# Output of a DFT surrogate for possibly hypothetical materials (not simulated directly)

ML-r2SCAN gives amorphous Fe–K–P (40 at.% Fe, 13 at.% K and 47 at.% P) (remark: a learned potential made the glass; the modulus is about 15% above a fully relaxed glass's) a modulus of elasticity in tension of 70 GPa. ML-r2SCAN+rVV10 gives Ni(001) on ZnAl2O4(001) (spinel structure) (remark: this method failed a lab check) an ideal work of separation (W_sep) of 1.38 J/m2.